Estimated by a model fitted to DFT

When a tetragonal MnPd(001)/orthorhombic Ir3Si4(100) stack is calculated with ML-predicted r2SCAN+rVV10, the separation work is 3.72 J/m^2.
When a hexagonal MnAs(10-10)/cubic Li3Sb(100) stack is calculated with ML-predicted r2SCAN+rVV10 (remark: this method failed a lab check: work of separation), the separation work is 1.02 J/m^2.
We ran ML-predicted r2SCAN+rVV10 on an orthorhombic Ru2Si(001)/cubic ZnGa2O4(111) stack (remark: this method failed a lab check: work of separation) and found that its separation work is 2.46 J/m^2.
When a rhombohedral KPrTe2(0001)/hexagonal PrBr3(10-10) stack is calculated with ML-predicted r2SCAN+rVV10, the separation work is 0.35 J/m^2.
When a bcc W(110)/SnSe(111) (Cmcm) stack is calculated with ML-predicted r2SCAN+rVV10 (remark: this method failed a lab check: work of separation), the separation work is 2.83 J/m^2.
We ran ML-predicted r2SCAN+rVV10 on AgMg(110) on top of diamond-structured C(110) (remark: this method failed its lab check) and found that its ideal work of separation (W_sep) is 2.28 J/m^2.
When P4/nmm CuMnAs(001) on Pm-3m CsPbBr3(100) is calculated with ML-predicted r2SCAN+rVV10 (remark: this method failed a lab check: work of separation), the separation work is 0.91 J/m^2.
When a double perovskite Ca3WO6(010)/monoclinic Sr2B2O5(001) stack is calculated with ML-predicted r2SCAN+rVV10, the separation work is 1.27 J/m^2.
We ran ML-predicted r2SCAN+rVV10 on a L10 NbIr(110)/marcasite-type NiSb2(010) stack and found that its separation work is 2.72 J/m^2.
We ran ML-predicted r2SCAN+rVV10 on a tetragonal Hf3Si2(110)/tetragonal LaOF(100) stack (remark: this method failed a lab check: work of separation) and found that its separation work is 1.61 J/m^2.
We ran ML-predicted r2SCAN+rVV10 on a monoclinic NbAs2(001)/D022 NbGa3(101) stack and found that its separation work is 2.59 J/m^2.
When an antifluorite Rh2P(100)/hexagonal LiPd(0001) stack is calculated with ML-predicted r2SCAN+rVV10, the separation work is 3.07 J/m^2.
When Sr(001) on CeO2(111) (fluorite structure) is calculated with ML-predicted r2SCAN+rVV10 (remark: this method failed a lab check: a work of adhesion's change between two substrates), the ideal work of separation (W_sep) is 1.76 J/m^2.
When an α-BiTaO4(010)/orthorhombic Ta3N5(110) stack is calculated with ML-predicted r2SCAN+rVV10, the separation work is 1.02 J/m^2.
When a cubic YZn(110)/pyrochlore Ca2Ta2O7(110) stack is calculated with ML-predicted r2SCAN+rVV10 (remark: this method failed a lab check: work of separation), the separation work is 1.4 J/m^2.
We ran ML-predicted r2SCAN+rVV10 on P63/m Nb3Te4(10-10) on Pcca BiGaO3(001) (remark: this method failed a lab check: work of separation) and found that its separation work is 1.02 J/m^2.
We ran ML-predicted r2SCAN+rVV10 on Ce(001) on top of NaTaO3(001) (remark: this method failed a lab check: a work of adhesion's change between two substrates) and found that its ideal work of separation (W_sep) is 1.73 J/m^2.
When Ru(0001) on top of Re-terminated ReB2(0001) is calculated with ML-predicted r2SCAN+rVV10 (remark: this method has passed no lab check, and failed one on pairs that react), the ideal work of separation (W_sep) is 5.55 J/m^2.
When an orthorhombic SiS2(010)/cubic TlBr(110) stack is calculated with ML-predicted r2SCAN+rVV10, the separation work is 0.25 J/m^2.
When an orthorhombic NiSi(001)/hexagonal NbB2(0001) stack is calculated with ML-predicted r2SCAN+rVV10, the separation work is 4.4 J/m^2.
We ran ML-predicted r2SCAN+rVV10 on a bcc V(110)/cubic LaAlO3(110) stack (remark: this method failed a lab check: work of separation) and found that its separation work is 2.5 J/m^2.
We ran ML-predicted r2SCAN+rVV10 on a rhombohedral Bi2GeTe4(0001)/orthorhombic LaGaO3(110) stack and found that its separation work is 0.26 J/m^2.
When a cubic ScAl3(110)/cubic AgCl(110) stack is calculated with ML-predicted r2SCAN+rVV10 (remark: this method failed a lab check: work of separation), the separation work is 1.99 J/m^2.
We ran ML-predicted r2SCAN+rVV10 on P63/mmc Zr(10-10) on Fd-3m LuRh2(110) and found that its separation work is 4.44 J/m^2.
When Fddd TiGe2(111) on Pm-3n V3Sb(100) is calculated with ML-predicted r2SCAN+rVV10, the separation work is 3.3 J/m^2.
We ran ML-predicted r2SCAN+rVV10 on a cubic LaPd3(111)/hexagonal BN(0001) stack (remark: this method failed a lab check: work of separation) and found that its separation work is 0.58 J/m^2.
When a D022 NbGa3(112)/rock-salt InTe(111) stack is calculated with ML-predicted r2SCAN+rVV10, the separation work is 1.36 J/m^2.
We ran ML-predicted r2SCAN+rVV10 on a fcc Rh(111)/tetragonal Pd4Se(100) stack and found that its separation work is 3.57 J/m^2.
When a rhombohedral Ni3S2(10-11)/cubic ScSe(100) stack is calculated with ML-predicted r2SCAN+rVV10, the separation work is 1.6 J/m^2.
We ran ML-predicted r2SCAN+rVV10 on a cubic ScAl3(100)/orthorhombic PbZrO3(001) stack (remark: this method failed a lab check: work of separation) and found that its separation work is 1.81 J/m^2.
When Al3Sc(111) on top of LaOBr(001) is calculated with ML-predicted r2SCAN+rVV10 (remark: this method failed a lab check: a work of adhesion's change between two substrates), the ideal work of separation (W_sep) is 0.29 J/m^2.
We ran ML-predicted r2SCAN+rVV10 on P63/mmc NiAs(10-11) on F-43m GaSb(110) (remark: this method failed a lab check: work of separation) and found that its separation work is 1.25 J/m^2.